crystal; functional; remark; Young's modulus E [GPa]
a-Fe82P12Si6; ML-r2SCAN; "a learned potential made the glass; the modulus is about 15% above a fully relaxed glass's"; 149
amorphous Fe47Co23Zr16B14; ML-r2SCAN; "a learned potential made the glass; the modulus is about 15% above a fully relaxed glass's"; 139
a-Fe72B15Hf13; ML-r2SCAN; "a learned potential made the glass; the modulus is about 15% above a fully relaxed glass's"; 147
non-crystalline In2O3–TeO2 (41.8 mol% In2O3, 58.2 mol% TeO2); ML-r²SCAN+rVV10; a learned potential made the glass; 70
non-crystalline Se52In48; ML-r²SCAN+rVV10; a learned potential made the glass; 38
non-crystalline B46C48H6 (ρ = 1.727 g/cm³); ML-r²SCAN+rVV10; a learned potential made the glass; 160
non-crystalline Al2O3-Nb2O5 (molar ratio 92:8); ML-r²SCAN+rVV10; a learned potential made the glass; 159
non-crystalline SiO2-HfO2 (molar ratio 53:47); ML-r²SCAN+rVV10; a learned potential made the glass; 87
a-Fe74B17Hf5Al4; ML-r2SCAN; "a learned potential made the glass; the modulus is about 15% above a fully relaxed glass's"; 160
amorphous Si50Ba27B23 oxide; ML-r²SCAN+rVV10; a learned potential made the glass; 47
non-crystalline Ge42Se36Te14In8; ML-r²SCAN+rVV10; a learned potential made the glass; 32
non-crystalline GeO2-Al2O3 (molar ratio 86.4:13.6); ML-r²SCAN+rVV10; a learned potential made the glass; 57
amorphous Ga28As15Se57; ML-r²SCAN+rVV10; a learned potential made the glass; 29
non-crystalline W44B44Sr7Y5; ML-r2SCAN; "a learned potential made the glass; the modulus is about 15% above a fully relaxed glass's"; 183
non-crystalline Se47Ga37S11Te5; ML-r²SCAN+rVV10; a learned potential made the glass; 34
non-crystalline Co49B27H13N11 (ρ = 2.891 g/cm³); ML-r²SCAN+rVV10; a learned potential made the glass; 360
non-crystalline Na2O–ZrO2–In2O3 (46 mol% Na2O, 38.7 mol% ZrO2, 15.3 mol% In2O3); ML-r²SCAN+rVV10; a learned potential made the glass; 65
non-crystalline In2O3-Ga2O3-Y2O3 (molar ratio 40:33:27); ML-r²SCAN+rVV10; a learned potential made the glass; 109
amorphous Se24As21Sn18Te37; ML-r²SCAN+rVV10; a learned potential made the glass; 21
amorphous Zr76Ca24 oxynitride with 17% N; ML-r²SCAN+rVV10; a learned potential made the glass; 122
non-crystalline La2O3–HfO2–Al2O3 (61.7 mol% La2O3, 33.3 mol% HfO2, 5 mol% Al2O3); ML-r²SCAN+rVV10; a learned potential made the glass; 89
non-crystalline Te53Y26Se21; ML-r²SCAN+rVV10; a learned potential made the glass; 30
non-crystalline SrO-SiO2 (molar ratio 90:10); ML-r²SCAN+rVV10; a learned potential made the glass; 54
non-crystalline TiO2–Lu2O3 (72.6 mol% TiO2, 27.4 mol% Lu2O3); ML-r²SCAN+rVV10; a learned potential made the glass; 122